Predictions of a model fitted to DFT for known or invented materials (not calculations):

Q: What does ML-DFT (r2SCAN) give for a (0001) slab of TlBiO2 (space group R-3m) (from the bulk band edges)?
A: The VBM depth below vacuum is 4.43 eV.

Q: What does ML-hybrid DFT (HSE06) give for a (101) slab of HgMnAl4Se8 (space group P-4) (from the bulk band edges)?
A: The VBM depth below vacuum is 6.85 eV.

Task: estimate the ML-r2SCAN+U result for a (100) slab of B10Se11 (space group P-1) (from the bulk band edges).
Answer: VBM depth below vacuum 5.62 eV

Q: What does ML-hybrid DFT (HSE06) give for a (001) slab of LaFeO3 (space group Pnma) (from the bulk band edges)?
A: The VBM depth below vacuum is 6.26 eV.

Task: estimate the ML-hybrid DFT (HSE06) result for a (012) slab of Na2SiO3 (space group P212121) (from the bulk band edges).
Answer: VBM depth below vacuum 6.24 eV

Task: estimate the ML-hybrid DFT (HSE06) result for a (211) slab of LaAgBiSb3O11 (space group P23) (from the bulk band edges).
Answer: VBM depth below vacuum 6.90 eV

Q: What does ML-hybrid DFT (HSE06) give for a (001) slab of La2Zn2O5 (space group Pnma) (from the bulk band edges)?
A: The VBM depth below vacuum is 4.81 eV.

Q: What does ML-hybrid DFT (HSE06) give for a (010) slab of Ag2HgSiS4 (space group Pc) (from the bulk band edges)?
A: The VBM depth below vacuum is 6.50 eV.